Estimates for ideal, clean interfaces

compound  functional  remark  work of separation [J/m²]
Sr3SnO(110) [Pm-3m] with a LaB6(111) [Pm-3m] overlayer  ML-r2SCAN+rVV10  -  0.99
CuAl2-type Ta2B(101)–Sb(0001) interface  ML-r2SCAN+rVV10  this method has passed no lab check, and failed one on pairs that react  2.36
matlockite-type BiOCl(001)–Ce(001) interface  ML-r2SCAN+rVV10  this method failed a lab check: a work of adhesion's change between two substrates  1.08
SnWO4(010) [Pnna] with a ThNi2(10-11) [P6/mmm] overlayer  ML-r2SCAN+rVV10  this method failed a lab check: work of separation  2.11
CuBr(110) [F-43m] with a LaTaO4(100) [P2_1/c] overlayer  ML-r2SCAN+rVV10  -  0.64
P63/mmc AuSn(10-10) on P-6m2 NbN(10-10)  ML-r2SCAN+rVV10  -  1.04
P63/mmc Pt2B(0001) on P63/mmc Hf(10-11)  ML-r2SCAN+rVV10  -  4.93
SrCuAs(0001) [P6_3/mmc] with a PdHg(110) [P4/mmm] overlayer  ML-r2SCAN+rVV10  this method failed a lab check: work of separation  1.08
HfB12(100) [Fm-3m] with a W(100) [Pm-3n] overlayer  ML-r2SCAN+rVV10  -  7.26
Pnna BiTaO4(010) on Fd-3m ZnAl2O4(111)  ML-r2SCAN+rVV10  -  2.56
ZrOS(100) [P2_13] with a Cu3Au(100) [Pm-3m] overlayer  ML-r2SCAN+rVV10  this method failed a lab check: work of separation  1.85
Li2CN2(101) [I4/mmm] with a TbZn(110) [Pm-3m] overlayer  ML-r2SCAN+rVV10  this method failed a lab check: work of separation  0.84
Pm-3m AuZn(111) on Fm-3m RbF(100)  ML-r2SCAN+rVV10  this method failed a lab check: work of separation  0.44
Cu3Au(100) [Pm-3m] with a Ti2AlC(0001) [P6_3/mmc] overlayer  ML-r2SCAN+rVV10  -  4.38
ScNbO4(010) [P2/c] with an Y3Ge5(010) [Fdd2] overlayer  ML-r2SCAN+rVV10  this method failed a lab check: work of separation  1.22
SnSe(010) [Cmcm] with a Cu2ZnGeTe4(100) [I-4] overlayer  ML-r2SCAN+rVV10  -  0.27
BaCO3(001) [Pnma] with a NaF(100) [Fm-3m] overlayer  ML-r2SCAN+rVV10  -  0.4
I41/amd YSi2(103) on Pnma BaCu2S2(001)  ML-r2SCAN+rVV10  this method failed a lab check: work of separation  1.93
Ba3SnO(111) [Pm-3m] with a NbP(101) [I4_1md] overlayer  ML-r2SCAN+rVV10  -  2.16
P-4m2 HgCdTe2(112) [zincblende (110)] on R-3m RbNdSe2(10-14)  ML-r2SCAN+rVV10  -  0.37
MgH2(110) [P4_2/mnm] with a Cu2CdGeTe4(001) [I-42m] overlayer  ML-r2SCAN+rVV10  -  0.68
ZrB12(111) [Fm-3m] with a ZrGe2(010) [Cmcm] overlayer  ML-r2SCAN+rVV10  -  4.14
InN(10-10) [P6_3mc] with a BaCu2O2(001) [I4_1/amd] overlayer  ML-r2SCAN+rVV10  -  1.3
NbAs(101) [I4_1md] with a Cu(110) [Fm-3m] overlayer  ML-r2SCAN+rVV10  -  2.67
Pm-3m Ti3AlC(100) on Fddd TiSi2(111)  ML-r2SCAN+rVV10  -  3.04
KI(100) [Fm-3m] with a HfTe2(0001) [P-3m1] overlayer  ML-r2SCAN+rVV10  this method failed a lab check: work of separation  0.22
Bi3Se4(0001) [R-3m] with a Zn(0001) [P6_3/mmc] overlayer  ML-r2SCAN+rVV10  -  0.41
KZnF3(110) [Pm-3m] with a ThRh3(110) [Pm-3m] overlayer  ML-r2SCAN+rVV10  this method failed a lab check: work of separation  1.42
SrNiF6(10-10) [R-3m] with a MoO2(001) [P4_2/mnm] overlayer  ML-r2SCAN+rVV10  this method failed a lab check: work of separation  2.22
ruthenium diboride-type OsB2(110)–CuZn(110) interface  ML-r2SCAN+rVV10  this method has passed no lab check, and failed one on pairs that react  3.02
Ba2ZnN2(001) [I4/mmm] with a Pt2Si(112) [I4/mmm] overlayer  ML-r2SCAN+rVV10  this method failed a lab check: work of separation  1.34
I4/mcm RbN3(112) on Fm-3m NaBr(100)  ML-r2SCAN+rVV10  -  0.25